Estimates, from a fitted model

# ML-estimated bandgap [eV]; ML-estimated thermal conductivity [W/(m K)]; ML-estimated Debye temperature [kelvins]; ML-estimated polycrystalline bulk modulus [GPa]; ML-estimated volume per atom [Å³]
InHg7Se6Cl5 | 2.18, 0.40, 130, 27.5, 27.0
Na15Sc3Si4Se20 | 2.31, 0.79, 220, 30.0, 24.6
Rb1.92Cs0.08TiI6 | 0.95, 0.43, 110, 11.8, 41.1
CsTa3Te2S12 (P-3m1) | 1.51, 1.1, 190, 26.5, 25.1
BaCu0.95Zn0.05TeF | 2.31, 1.3, 210, 51, 22.7
ZrTl2SnS4 | 1.38, 0.75, 190, 35.4, 25.1
Rb6Sb2PdSe3S6 | 1.71, 0.60, 160, 17.3, 31.8
CdIn4P4S | 1.40, 8.0, 270, 65, 25.4
Ba2SrW0.25Te0.75O6 | 3.58, 1.5, 360, 111, 15.81
KSmTe1.8S0.2 | 2.10, 1.4, 190, 29.9, 35.3
Si0.5Ge0.5O2 | 6.80, 8, 460, 45.4, 12.83
Ba0.8Sr0.2Te | 3.12, 2.6, 170, 33.5, 41.0
Li9Tm3Sc2Te12 | 1.14, 1.1, 220, 33.9, 26.0
Sr2Mo0.62S0.38O4 | 2.50, 1.3, 350, 75, 15.89
PrErSe3 | 1.60, 1.1, 230, 70, 25.9
Cu1.85Li0.2Mn0.98Sn0.99Se4 | 1.22, 2.1, 220, 53, 23.8